The numbers that follow are not calculations or measurements: all are machine-learned estimates of what the specified method would give. Some random noise has been added.

As for substitutional Al at the interface of SiGe(110) with an overlayer of VGe₂ (CrSi2 type) (remark: an idealized interface), the interfacial segregation energy (energy at the preferred interface site, taking the semiconductor interior as zero) with estimated r2SCAN meta-GGA comes out at -1.16 eV.
[estimated r2SCAN meta-GGA] The minimum segregation energy (interface minus semiconductor interior, at the most favourable site) for a single Se atom replacing Si at the junction of Hf₂Ga and SiGe(100) (remark: an idealized interface) is -3.4 eV.
In estimated r2SCAN meta-GGA, the segregation energy associated with a single Sc interstitial at the Si(111) face beneath a layer of V₃Ge (relaxed from COD 1538974) (remark: an idealized interface) is -2.62 eV.
Applied to a single Ta interstitial at an interface site in the Hf₃Ge₂/Si(100) stack (remark: an idealized interface), estimated r2SCAN meta-GGA gives the segregation energy (negative when the best interface site is more stable than a site inside the semiconductor) as -2.9 eV.
Density functional theory with estimated r2SCAN meta-GGA puts the best-site segregation energy (interface minus semiconductor interior) for Sb on the Si sublattice at the boundary between SiGe(110) and a film of Nb₃Ga₂ (relaxed from COD 1523839) (remark: an idealized interface) at about -0.93 eV.
Estimated dopant segregation energy (positive if the dopant prefers the semiconductor interior to every interface site) for Ti₂Ga₃ on Ge(111) with C on a host lattice site at the interface (remark: an idealized interface) (estimated r2SCAN meta-GGA): -1.22 eV.
In this work, the segregation energy per atom (most stable interface position minus a position inside the semiconductor) for the TaC/Ge(110) interface with a substitutional S atom (remark: an idealized interface) at the estimated r2SCAN meta-GGA level is about -2.89 eV.
What does estimated r2SCAN meta-GGA give for the bulk-to-interface transfer energy (dopant energy at the best interface site minus that in the semiconductor) of N substituting for Si at the boundary between Si(111) and a film of TiAl₃ (remark: an idealized interface)? -2.1 eV.
Entry for Ga substituting for Si where ZrIr₂ (relaxed from COD 1522490) meets Si(100) (remark: an idealized interface): estimated r2SCAN meta-GGA segregation energy (minimum dopant energy over interface sites minus its energy within the semiconductor) = -1.40 eV.
Q: What is the estimated r2SCAN meta-GGA energy of segregation (dopant at the optimal interface site minus dopant in the semiconductor) for a single H interstitial sitting between the Ir film and the SiGe(110) surface (remark: an idealized interface)? A: -1.3 eV.
This section concerns the a-Al₀.₆Nd₀.₄O₁.₅/Si(100) interface with a single In atom replacing Si (remark: an idealized interface; a learned potential made the glass), whose interface segregation energy in estimated r2SCAN meta-GGA is 0.1 eV.
In the case of a-Tm₀.₇Al₀.₃O₀.₉₁N₀.₃₉ on SiGe₃(001) with an extra N atom between lattice sites at the interface (remark: an idealized interface; a learned potential made the glass), the segregation energy (dopant energy at the best interface site minus that inside the semiconductor) from estimated r2SCAN meta-GGA is -0.03 eV.
With estimated r2SCAN meta-GGA, the segregation energy per dopant atom for Mo at an interstitial site where BaSi₆ (relaxed from COD 8103027) meets Si(100) (remark: an idealized interface) is -0.5 eV.
Checked the estimated r2SCAN meta-GGA segregation energy per dopant atom for interstitial Co at the interface that Si(100) forms with Cr (remark: an idealized interface) and got -2.2 eV.
The estimated r2SCAN meta-GGA prediction for the segregation energy (minimum dopant energy over interface sites minus its energy within the semiconductor) of one B atom in place of a host Ge atom at the interface that Ge(100) forms with Y₅Si₃ (remark: an idealized interface) is -0.8 eV.
Estimated r2SCAN meta-GGA interfacial dopant segregation energy for C substituting for Ge at the Ge(110) face beneath a layer of Zr₃Si₂ (remark: an idealized interface): -1.0 eV.
The interface segregation energy (lowest-energy interface site minus semiconductor bulk site) for As at a site normally held by Ge at the Ge(111) face beneath a layer of Pd₂Ge (remark: an idealized interface), according to estimated r2SCAN meta-GGA, is about -1.6 eV.
